Estimated by a model fitted to DFT

Crystal; System; Functional; Result
monoclinic zirconia; selenium–zinc complex (Se_O–Zn_Zr); ML-predicted HSE06; E_bind ((Se_O-Zn_Zr)[5+] formed from Se_O[4+] + Zn_Zr[+], positive if bound) 2.42 eV
gallium arsenide; fluorine–sulfur complex (F_As–S_As); estimated HSE06; E_bind (Fermi energy at the valence band edge, positive if bound) -0.31 eV